crystal	space group	theory	bulk modulus B [GPa]
Ca12Zr9Mo2O36	R-3m	ML-r2SCAN	152
EuMgNi8	C2/c	ML-r2SCAN	141
cubic ScNiRhGa	Fm-3m, No. 225	ML-r2SCAN	161
orthorhombic TaNb12Bi3	Pmmm, No. 47	ML-r2SCAN+D4	173
monoclinic Eu5Rh2	C2/c, No. 15	ML-r2SCAN	34.6
triclinic GeSiTe3	P-1, No. 2	ML-r2SCAN+rVV10	14.3
La9Sc7Se24	R3	ML-r2SCAN	61
ZnHf6N4	Cmcm	ML-r2SCAN	214